These calculated values have been blurred a little, so none is exact.

According to approximate hybrid DFT (HSE06), the binding energy Eb for Fermi energy at the conduction band edge (> 0 is attractive) for a Ta atom occupying a Hf lattice site paired with a Mg atom occupying a Hf lattice site in ordered Hf0.5Zr0.5O2 (Pc, an ordered alloy) (remark: some electrons of Mg_Hf–Ta_Hf(-5) may be the host's own; Mg_Hf–Ta_Hf(-5) may not be converged; some electrons of Ta_Hf(-4) may be the host's own) equals -1.24 eV.
The binding energy Eb for (Zn(In)-Zn(In))′′ from Zn(In)′ + Zn(In)′ (> 0 is attractive) that approximate hybrid DFT (HSE06) assigns to a Zn atom occupying an In lattice site paired with a Zn atom occupying an In lattice site in zinc-blende InP is about -0.3 eV.
For an interstitial H atom paired with an interstitial H atom in zinc-blende ZnSe, we find the approximate DFT (r2SCAN) binding energy Eb for (H(i)-H(i))•• from H(i)• + H(i)• (> 0 is attractive) to be -0.67 eV.
The approximate DFT (r2SCAN) number for the binding energy Eb for (As(Si)-O(i))• from As(Si)• + O(i)× (> 0 is attractive) of an interstitial O atom paired with an As atom occupying a Si lattice site in 4H-SiC (P6_3mc) is 0.0 eV.
Next is P on C's site next to S on C's site in 4H-SiC (P63mc), where approximate hybrid DFT (HSE06) puts the binding energy Eb for Fermi energy at the valence band edge (> 0 is attractive) at -1.12 eV.
For a Sn atom occupying a Ga lattice site paired with a C atom occupying an O lattice site in β-Ga2O3 (C2/m), we find the approximate hybrid DFT (HSE06) binding energy Eb for (C(O)-Sn(Ga))′ from C(O)′′ + Sn(Ga)• (> 0 is attractive) to be 1.32 eV.
Going by approximate hybrid DFT (HSE06), the binding energy Eb for (S(N)-Zn(Al))× from S(N)• + Zn(Al)′ (> 0 is attractive) for a Zn atom occupying an Al lattice site paired with a S atom occupying a N lattice site in 2H-AlN should be 0.90 eV.
The approximate PBE0 result for the binding energy Eb for (Ga(Al)-N(O))′ from Ga(Al)× + N(O)′ (> 0 is attractive) of a N atom occupying an O lattice site paired with a Ga atom occupying an Al lattice site in theta-Al2O3 is 0.59 eV.
For a Mg atom occupying a Hf lattice site paired with a F atom occupying an O lattice site in o-HfO2 (Pca2_1) (remark: the host may rearrange around F_O–Mg_Hf(+2); a lower state of F_O–Mg_Hf(+2) may be missing; the host may rearrange around Mg_Hf(+1)), the approximate DFT (r2SCAN) binding energy Eb for (F(O)-Mg(Hf))•• from F(O)• + Mg(Hf)• (> 0 is attractive) is about 0.22 eV.
